Machine-learning estimates, not calculations

{"formula": "film of Ir(111) [Fm-3m] on NaNO3(10-14) [R-3c]", "xc": "ML-predicted r²SCAN+rVV10", "remark": "this method failed a lab check: work of separation", "W_sep [J m-2]": 0.6}
{"formula": "film of GeO2(100) [P42/mnm] on Ba2In2O5(100) [Ima2]", "xc": "ML-predicted r²SCAN+rVV10", "W_sep [J m-2]": 1.6}
{"formula": "film of ZnAl2S4(100) [Fd-3m] on CaBr2(100) [Pnnm]", "xc": "ML-predicted r²SCAN+rVV10", "W_sep [J m-2]": 0.7}
{"formula": "P63/mmc La(0001) on I4/mmm Dy2O2Te(101)", "xc": "ML-predicted r²SCAN+rVV10", "remark": "this method failed a lab check: work of separation", "W_sep [J m-2]": 1.7}